Approximate values: calculated results with some random noise added.

With the approximate r²SCAN+rVV10 with HSE06 band edges functional, the conduction offset (film less substrate) for NaYS2(0001) [R-3m] on top of KErTe2(0001) [R-3m] (remark: 4f levels left out) works out to about -0.9 eV.
Using approximate r²SCAN+rVV10 with HSE06 band edges, we find that the conduction offset (film less substrate) for Fm-3m HfO2(111) on P-3m1 Li2CeP2(0001) is 0.2 eV.
For a system consisting of P42/mnm SnO2(100) on P-3m1 HfSe2(0001), the approximate r²SCAN+rVV10 with HSE06 band edges conduction offset (film less substrate) is -1.15 eV.
In the approximate r²SCAN+rVV10 with HSE06 band edges description of KLaTe2(0001) [R-3m] on top of InSe(0001) [R3m], the conduction offset (film less substrate) is about 2.88 eV.
For Ge2Sb2Te5(0001) [P-3m1] on top of La2O2Se(0001) [P-3m1], approximate r²SCAN+rVV10 with HSE06 band edges gives the conduction offset (film less substrate) as about -2.5 eV.
The conduction offset (film less substrate) obtained with approximate r²SCAN+rVV10 with HSE06 band edges for AlAs(110) [F-43m] on top of Y2Ti2O7(110) [Fd-3m] is -1.14 eV.
The approximate r²SCAN+rVV10 with HSE06 band edges value of the conduction offset (film less substrate) for Pnnm PtO2(010) on Fm-3m CaF2(110) is about -7.0 eV.
The approximate r²SCAN+rVV10 with HSE06 band edges number for the conduction offset (film less substrate) of Pm-3m SrZrO3(100) on C2/m Al2O3(100) is -1.56 eV.
With approximate r²SCAN+rVV10 with HSE06 band edges, the conduction offset (film less substrate) for ScTaO4(110) [P2/c] on top of Rb2PbCl6(110) [Fm-3m] is about 3.78 eV.
In the case of SnS2(0001) [P-3m1] on top of LaCuO2(01-12) [R-3m], the conduction offset (film less substrate) from approximate r²SCAN+rVV10 with HSE06 band edges is -2.29 eV.
When Cu2SiSe3(010) [Cc] on top of SrCN2(01-12) [R-3m] is treated with approximate r²SCAN+rVV10 with HSE06 band edges, the conduction offset (film less substrate) is about -0.04 eV.
Note that the approximate r²SCAN+rVV10 with HSE06 band edges conduction offset (film less substrate) for P4mm BaTiO3(110) on Pna21 CdP2(100) is -0.46 eV.
Using approximate r²SCAN+rVV10 with HSE06 band edges, we find that the conduction offset (film less substrate) for As2Te3(100) [C2/m] on top of Y6WO12(10-11) [R-3] is about -1.7 eV.
Note on InGaAs2(100) [P-4m2] [zincblende (110)] on top of RbLuS2(10-14) [R-3m]: conduction offset (film less substrate) with approximate r²SCAN+rVV10 with HSE06 band edges is -1.16 eV.
